Properties predicted by machine learning for possibly hypothetical materials (not first-principles results).

Within ML-r2SCAN+U, SrRaO2 in P3121 (remark: without LO-TO splitting) is found to have a highest-frequency Γ mode without LO–TO splitting of 473 1/cm.
Within ML-r2SCAN+rVV10, Pd9Sc4La2SrS16 in I-42d (remark: without LO-TO splitting) is found to have a highest-frequency Γ mode without LO–TO splitting of 399 1/cm.
SnFe4Sb in P-62m was studied in ML-DFT-r2SCAN (remark: without LO-TO splitting), where its highest-frequency Γ mode without LO–TO splitting equals 288 1/cm.
Within ML-DFT-r2SCAN, Pd2Ac3O9 in R-3c (remark: without LO-TO splitting) is found to have a highest-frequency Γ mode without LO–TO splitting of 616 1/cm.
Within ML-DFT-r2SCAN, Pd4BiCu4Ta in P4/nmm (remark: without LO-TO splitting) is found to have a highest-frequency Γ mode without LO–TO splitting of 230 1/cm.
InIrS3 in P-4m2 was studied in ML-DFT-r2SCAN (remark: without LO-TO splitting), where its highest-frequency Γ mode without LO–TO splitting equals 394 1/cm.
Within ML-DFT-r2SCAN, ZrAl2MgN4 in Pc (remark: without LO-TO splitting) is found to have a highest-frequency Γ mode without LO–TO splitting of 772 1/cm.
Within ML-r2SCANh, BaSrMo4O14 in Pbcm (remark: without LO-TO splitting) is found to have a highest-frequency Γ mode without LO–TO splitting of 1001 1/cm.
Within ML-DFT-r2SCAN, Al3Hf9La4P3N3 in P1 (remark: without LO-TO splitting) is found to have a highest-frequency Γ mode without LO–TO splitting of 543 1/cm.
Ga2Te3 in Cmme was studied in ML-r2SCAN+rVV10 (remark: without LO-TO splitting), where its highest-frequency Γ mode without LO–TO splitting equals 250 1/cm.
Nb4Be2SiC4 in P3m1 was studied in ML-DFT-r2SCAN (remark: without LO-TO splitting), where its highest-frequency Γ mode without LO–TO splitting equals 782 1/cm.
Within ML-DFT-r2SCAN, Rb3B3O4(OH)4 in P-4 (remark: without LO-TO splitting) is found to have a highest-frequency Γ mode without LO–TO splitting of 3408 1/cm.
Rb2BaO6Se in Pnma was studied in ML-DFT-r2SCAN (remark: without LO-TO splitting), where its highest-frequency Γ mode without LO–TO splitting equals 983 1/cm.
Within ML-r2SCAN+U+rVV10, NiNb2F12 in P-1 (remark: without LO-TO splitting) is found to have a highest-frequency Γ mode without LO–TO splitting of 746 1/cm.
Within ML-r2SCAN+rVV10, RaNi2O4H2 in P21/m (remark: without LO-TO splitting) is found to have a highest-frequency Γ mode without LO–TO splitting of 3737 1/cm.
Within ML-DFT-r2SCAN, GaScSiO5 in P4mm (remark: without LO-TO splitting) is found to have a highest-frequency Γ mode without LO–TO splitting of 1022 1/cm.